NiTe (Pnma) was studied in ML-r2SCAN, quasi-harmonic to first order, where its mean linear thermal expansion coefficient at 300 K from r2SCAN equals 15.2 ppm/K.
a La₃Pb gate electrode on Al₂O₃ was studied in ML-DFT (r2SCAN) (remark: a learned potential made the glass; this method failed a lab check), where its effective work function (EWF) equals 3.36 eV.
The (001) surface of ZrPt2In7 (I4/mmm) was studied in ML-DFT (r2SCAN), where its work function Φ equals 4.09 eV.
Within ML-DFT (r2SCAN), a dilute Mg solute in Ag (Fm-3m) is found to have an E_sol relative to the pure solute element of -0.55 eV.
Within ML-r2SCAN+rVV10 with HSE06 band edges, monoclinic Nb₂O₅ (100)/cubic GeTe (100) is found to have a ΔE_v (Nb₂O₅ relative to GeTe) of -4.19 eV.
amorphous B58Al24Mg10Ti8 oxide was studied in ML-r2SCAN+rVV10 (remark: a learned potential made the glass), where its formation energy equals -2.79 eV/atom.
Nb on W's site in W2MoSe6 (P-6m2) was studied in ML-r2SCAN+rVV10 with HSE06 band edges (remark: further charges may be stable), where its charge-state transition level (0/-) referenced to the VBM equals 0.11 eV.
Within ML-DFT (r2SCAN), FrLiCdO₂ (C2/m) is found to have an estimated band gap E_g of 1.67 eV.
a RhTe₂ contact to PbI₂ monolayer was studied in ML-r2SCAN+rVV10 with HSE06 band edges (remark: this method failed a lab check), where its Schottky barrier height for electrons equals 0.78 eV.
crystalline Ni3Ti on amorphous ZrO2 was studied in ML-DFT (r2SCAN) (remark: a learned potential made the glass), where its work per unit area to separate the interface without relaxation equals 3.54 J/m2.
Mo on V's site in InVO4 (P2/c) was studied in ML-DD-RSH-CAM (remark: further charges may be stable), where its charge-state transition level (+/0) referenced to the VBM equals 2.52 eV.
Within ML-hybrid DFT (HSE06), LiBeH3 (R-3) is found to have an estimated band gap E_g of 5.62 eV.